Surrogate-model predictions

Al(100) covered by VB(010) was studied in surrogate r2SCAN+rVV10, where its work of separation per unit area equals 3.7 J/m². Within surrogate r2SCAN+rVV10, AlAs(100) covered by PtIn2(111) (remark: this method failed a lab check: work of separation) is found to have a work of separation per unit area of 1.28 J/m². CaCrO4(101) covered by CuBSe2(110) was studied in surrogate r2SCAN+rVV10, where its work of separation per unit area equals 0.84 J/m². Within surrogate r2SCAN+rVV10, P63/mmc Ti2AlN(0001) on Cmcm YSi(010) is found to have a work of separation per unit area of 2.46 J/m². Within surrogate r2SCAN+rVV10, Ge2As2Te5(0001) covered by tetragonal HfO2(100) is found to have a work of separation per unit area of 0.52 J/m². Within surrogate r2SCAN+rVV10, ScAlO3(001) covered by Sr3P2O8(01-12) is found to have a work of separation per unit area of 1.7 J/m². Within surrogate r2SCAN+rVV10, Sr(001) on a RuO2(110) substrate (remark: this method has passed no lab check, and failed one on pairs that react) is found to have an interface separation energy of 3.22 J/m². RbDyS2(0001) covered by KHoS2(0001) was studied in surrogate r2SCAN+rVV10, where its work of separation per unit area equals 1.27 J/m². Nb(110) covered by ZrSi2(010) was studied in surrogate r2SCAN+rVV10, where its work of separation per unit area equals 4.74 J/m². Within surrogate r2SCAN+rVV10, PtS(110) covered by MoP(10-11) (remark: this method failed a lab check: work of separation) is found to have a work of separation per unit area of 2.34 J/m². Within surrogate r2SCAN+rVV10, Pb(001) on ZrSiO4(100) (zircon structure) (remark: this method failed a lab check: a work of adhesion's change between two substrates) is found to have an interface separation energy of 0.45 J/m². Within surrogate r2SCAN+rVV10, Ti(0001) on W-ended W2B(001) (CuAl2 structure) (remark: this method has passed no lab check, and failed one on pairs that react) is found to have an interface separation energy of 5.64 J/m². Within surrogate r2SCAN+rVV10, Co2FeAl(110) covered by As(0001) is found to have a work of separation per unit area of 1.63 J/m². TaSb2(10-1) covered by Zr(0001) was studied in surrogate r2SCAN+rVV10, where its work of separation per unit area equals 2.56 J/m². Ag(111) on a V-terminated SrVO3(001) substrate was studied in surrogate r2SCAN+rVV10 (remark: this method has passed no lab check, and failed one on pairs that react), where its interface separation energy equals 0.95 J/m². Within surrogate r2SCAN+rVV10, K2PtCl4(001) covered by OsSi(100) is found to have a work of separation per unit area of 0.42 J/m².